{"formula": "In1 Mn1", "sg": "No. 55", "xc": "ML-r2SCAN+rVV10", "bulk modulus [GPa]": 69}
{"formula": "Be1 I6 Zr1", "sg": "No. 8", "xc": "ML-r2SCAN meta-GGA", "bulk modulus [GPa]": 8.0}